# Estimates from a network trained on simulations for known or invented materials

With ML-r²SCAN+rVV10, we obtain for the (010) surface of K2LiInAsP [Pbam] a surface energy of 0.4 J m-2.

Calculations on GaIn2BrF6 [Cmc2_1] with ML-r²SCAN+rVV10 yield an estimated energy gap of 2.4 eV.

With ML-evGW0, we obtain for Ba3Mg2Se5 [I-4m2] an estimated energy gap of 3.7 eV.

Calculations on SrCa4Zn [P4/mmm] with ML-DFT-r2SCAN yield an estimated energy gap of 0.0 eV.

Calculations on the Si-terminated Ti3SiC2(0001)–Pt3Sn(111) interface with ML-r²SCAN+rVV10 (remark: this method failed a lab check) yield a work of separation W_sep of 3.3 J m-2.

With ML-DFT-r2SCAN, we obtain for the (130) surface of Ni2ZnO3 [Immm] an ionisation energy of 4.7 eV.

Calculations on IrCu6Y2Sr2O10 [C222_1] with ML-DFT-r2SCAN yield a m_h* of 3 m_0.

With ML-DFT-r2SCAN, we obtain for AlTi3O [Cmcm] a bulk modulus B of 157 GPa.

Calculations on melt-quenched amorphous Fe78B19P3 with ML-DFT-r2SCAN (remark: a learned potential made the glass) yield an energy of formation from the elements of 0.0 eV/atom.

Calculations on Nb4MnS8 [P6_3/mmc] with ML-DFT-r2SCAN yield a bulk modulus B of 68 GPa.

Calculations on Tl5Na9Cl14 [P4_12_12] with ML-DFT-HSE06 yield an estimated energy gap of 4.1 eV.

Calculations on amorphous As95Y5 oxynitride with 35% N with an ML model of a learned potential yield a ρ of 4.1 g/cm^3.